Approximate values from a learned model for possibly hypothetical materials (not simulated directly)

SrPd2Sn2 (space group P21/m) by ML-r2SCAN meta-GGA → σ_abs/V for a small spherical nanoparticle in water at λ = 700–1350 nm 4.34 μm²/μm³
AuGaPtZr (space group I-4m2) by ML-r2SCAN meta-GGA → σ_abs/V for a small spherical nanoparticle in water at λ = 700–1350 nm 3.87 μm²/μm³
Ag2Hf2MoRhZr16 (space group Pca2_1) by ML-r2SCAN meta-GGA → σ_abs/V for a small spherical nanoparticle in water at λ = 700–1350 nm 3.91 μm²/μm³
Y2Zn2GeSi (space group Pmmn) by ML-r2SCAN meta-GGA → σ_abs/V for a small spherical nanoparticle in water at λ = 700–1350 nm 6.24 μm²/μm³
Ti3TaC4 (space group Pm-3m) by ML-r2SCAN meta-GGA → σ_abs/V for a small spherical nanoparticle in water at λ = 700–1350 nm 9.6 μm²/μm³
FeLa3Tl (space group P6_3/mmc) by ML-r2SCAN meta-GGA → σ_abs/V for a small spherical nanoparticle in water at λ = 700–1350 nm 4.79 μm²/μm³
Ag2GaSc3 (space group P-3m1) by ML-r2SCAN meta-GGA → σ_abs/V for a small spherical nanoparticle in water at λ = 700–1350 nm 8.55 μm²/μm³
BaP2Pd4 (space group Cmmm) by ML-r2SCAN meta-GGA → σ_abs/V for a small spherical nanoparticle in water at λ = 700–1350 nm 9.2 μm²/μm³
Hf6V9Cu2Si6Mo (space group C2/m) by ML-r2SCAN meta-GGA → σ_abs/V for a small spherical nanoparticle in water at λ = 700–1350 nm 4.29 μm²/μm³
CdCuGaSTe (space group P6_3/mmc) by ML-r2SCAN+rVV10 → σ_abs/V for a small spherical nanoparticle in water at λ = 700–1350 nm 1.85 μm²/μm³
Ag2Al7CaMo2Ti2Zr (space group R-3m) by ML-r2SCAN meta-GGA → σ_abs/V for a small spherical nanoparticle in water at λ = 700–1350 nm 4.70 μm²/μm³
Ag2Au8Ir (space group C2/m) by ML-r2SCAN meta-GGA → σ_abs/V for a small spherical nanoparticle in water at λ = 700–1350 nm 3.63 μm²/μm³
Cu2HfIn2 (space group Pmmn) by ML-r2SCAN meta-GGA → σ_abs/V for a small spherical nanoparticle in water at λ = 700–1350 nm 4.70 μm²/μm³
HfLaRhSi2 (space group I-4m2) by ML-r2SCAN meta-GGA → σ_abs/V for a small spherical nanoparticle in water at λ = 700–1350 nm 5.15 μm²/μm³
Cu2Ni5Pd5Ru3Sn5 (space group P-3m1) by ML-r2SCAN meta-GGA → σ_abs/V for a small spherical nanoparticle in water at λ = 700–1350 nm 5.02 μm²/μm³
Pt9Sr2Zn (space group P4/mmm) by ML-r2SCAN meta-GGA → σ_abs/V for a small spherical nanoparticle in water at λ = 700–1350 nm 4.39 μm²/μm³
ordered Sc3Si1.5Sn1.5Ni2 (space group P-62m) by ML-r2SCAN meta-GGA → σ_abs/V for a small spherical nanoparticle in water at λ = 700–1350 nm 5.37 μm²/μm³
HfIn5Zn (space group P4/mmm) by ML-r2SCAN meta-GGA → σ_abs/V for a small spherical nanoparticle in water at λ = 700–1350 nm 2.96 μm²/μm³
Gd3Pt2Ga2 (space group Immm) by ML-r2SCAN meta-GGA → σ_abs/V for a small spherical nanoparticle in water at λ = 700–1350 nm 5.88 μm²/μm³
CuPtSc4Zn2 (space group R-3m) by ML-r2SCAN meta-GGA → σ_abs/V for a small spherical nanoparticle in water at λ = 700–1350 nm 9.0 μm²/μm³
AlPdRh4Sc2 (space group P4/mmm) by ML-r2SCAN meta-GGA → σ_abs/V for a small spherical nanoparticle in water at λ = 700–1350 nm 4.44 μm²/μm³
Ti2Tl4Ag29Te3 (space group P-4) by ML-r2SCAN+rVV10 → σ_abs/V for a small spherical nanoparticle in water at λ = 700–1350 nm 3.64 μm²/μm³
Y3Ni4Ga2 (space group C2/m) by ML-r2SCAN meta-GGA → σ_abs/V for a small spherical nanoparticle in water at λ = 700–1350 nm 5.67 μm²/μm³
Ge5Ir3Sr2 (space group Ibam) by ML-r2SCAN meta-GGA → σ_abs/V for a small spherical nanoparticle in water at λ = 700–1350 nm 6.54 μm²/μm³